Estimated by a model fitted to DFT

At the ML-predicted r2SCAN level, Ag_Al bound to a nearest-neighbour Al vacancy [-4] in Al2O3 (θ-phase) shows a kinetic barrier to long-range diffusion of 2.35 eV. According to ML-r2SCAN, As(i)(+2) in 4H-SiC has a hopping barrier for long-range diffusion of 2.28 eV. According to ML-r2SCAN, the W_Ti–V_Ti complex in rock-salt TiC has a migration barrier of 5.59 eV. At the estimated HSE06 level, As substituting O and migrating via a O vacancy, q = +1 in litharge-type SnO shows a long-range migration barrier of 1.7 eV.